Estimated by a model fitted to DFT

Ti5Si3 (0001) deposited on BaMg2P2 (0001) by surrogate r2SCAN+rVV10 (remark: this method failed a lab check: work of separation) => work of separation 2.48 J/m²
ScAl3 (110) deposited on TiB2 (10-12) by surrogate r2SCAN+rVV10 => work of separation 3.35 J/m²
Pt3Sn(111) on PbF2(110) (fluorite structure) by surrogate r2SCAN+rVV10 (remark: this method failed a lab check: a work of adhesion's change between two substrates) => work of separation 0.62 J/m²
Pm-3m TiIr3(110) on Fm-3m Cu(110) by surrogate r2SCAN+rVV10 => work of separation 4.03 J/m²
TiB (101) deposited on BeSe (111)A by surrogate r2SCAN+rVV10 (remark: this method failed a lab check: work of separation) => work of separation 2.47 J/m²
Co2B (101) deposited on Cu15Si4 (110) by surrogate r2SCAN+rVV10 => work of separation 3.84 J/m²
TaMoN (001) deposited on Ni3Si (100) by surrogate r2SCAN+rVV10 => work of separation 3.1 J/m²
Fm-3m HfC(100) on P3121 GeO2(10-11) by surrogate r2SCAN+rVV10 (remark: this method failed a lab check: work of separation) => work of separation 1.67 J/m²
YB2 (10-11) deposited on RhSi (110) by surrogate r2SCAN+rVV10 => work of separation 2.98 J/m²
Ta2N (0001) deposited on Si (100) by surrogate r2SCAN+rVV10 (remark: this method failed a lab check: work of separation) => work of separation 4.05 J/m²
Ge (110) deposited on cubic SrZrO3 (110) by surrogate r2SCAN+rVV10 => work of separation 1.31 J/m²
Rh (110) deposited on cubic ZnS (100) by surrogate r2SCAN+rVV10 (remark: this method failed a lab check: work of separation) => work of separation 2.17 J/m²